Estimates for ideal, clean interfaces

compound	theory	remark	W_sep [J m-2]
cubic AlP(110)/orthorhombic perovskite NaMgF3(001) junction	estimated r²SCAN+rVV10	-	1.32
tetragonal NbAs(001)/monoclinic ScTaO4(110) junction	estimated r²SCAN+rVV10	this method failed a lab check: work of separation	1.52
monoclinic Cu2GeS3(010)/trigonal Mg3Nb6O11(11-20) junction	estimated r²SCAN+rVV10	-	1.51
Fd-3m ZnGa2O4(100) on P4/nmm BaHCl(001)	estimated r²SCAN+rVV10	-	1.01
cubic ScB12(110)/orthorhombic Sr2SnS4(010) junction	estimated r²SCAN+rVV10	this method failed a lab check: work of separation	1.53
orthorhombic perovskite BaPbO3(001)/cubic Rb2Te(110) junction	estimated r²SCAN+rVV10	-	1.09
orthorhombic Pd3Te2(021)/cubic CoGa(110) junction	estimated r²SCAN+rVV10	-	2.2
P42/mnm MoO2(100) on Cmcm MgTi2O5(001)	estimated r²SCAN+rVV10	this method failed a lab check: work of separation	1.73
tetragonal TiSb2(101)/tetragonal BaWO4(101) junction	estimated r²SCAN+rVV10	this method failed a lab check: work of separation	0.73
N-ended Ti3AlN(001)–Li(110) interface	estimated r²SCAN+rVV10	this method has passed no lab check, and failed one on pairs that react	1.62
hexagonal Pt2B(0001)/cubic Nb3Sn(110) junction	estimated r²SCAN+rVV10	-	4.69
Li2O(110)–Rh(111) interface	estimated r²SCAN+rVV10	this method failed a lab check: a work of adhesion's change between two substrates	1.51
P63/mmc CrSb(10-10) on P63/mmc Tm(10-10)	estimated r²SCAN+rVV10	-	2.59
hexagonal Zr(0001)/cubic ZrC(100) junction	estimated r²SCAN+rVV10	-	3
CsCl-type PrMg(110)/trigonal ZrS2(0001) junction	estimated r²SCAN+rVV10	this method failed a lab check: work of separation	1.74
orthorhombic TiGe2(111)/bct In(110) junction	estimated r²SCAN+rVV10	-	1.23
triclinic Bi4O7(010)/trigonal La2O2S(0001) junction	estimated r²SCAN+rVV10	-	0.63
hexagonal HfB2(0001)/trigonal SiTe2(0001) junction	estimated r²SCAN+rVV10	-	2.97
tetragonal AlInAs2(001) [zincblende (100)]/tetragonal AgGaS2(101) junction	estimated r²SCAN+rVV10	-	0.85
tetragonal KrF2(101)/orthorhombic BaNb2O6(001) junction	estimated r²SCAN+rVV10	-	0.76
Fm-3m Al(100) on Pm-3m TiIr3(111)	estimated r²SCAN+rVV10	-	4.63
AlB2-type YbSi2(11-21)/rhombohedral Ba3As2O8(01-15) junction	estimated r²SCAN+rVV10	this method failed a lab check: work of separation	1.07
hexagonal GaS(0001)/rhombohedral Bi2Te2Se(0001) junction	estimated r²SCAN+rVV10	-	0.2
tetragonal Nb5Se4(110)/rhombohedral NaInSe2(11-20) junction	estimated r²SCAN+rVV10	this method failed a lab check: work of separation	0.91